Estimates, from a fitted model

Columns: ML-estimated energy of formation [eV/at.]; ML-estimated volume per atom V₀ [Å³ per atom]
BaPuS3 -2.14 26.2
Na4PuO5 -2.34 13.09
ThIN -2.00 25.8
As3Np -0.68 20.6
Ac2Gd2I2O5 -3.38 21.3
ThPd2 (space group P6/mmm) -0.93 20.4
Y2.9Th0.1Fe5O12 -2.60 11.90
americium triiodide -1.48 38.4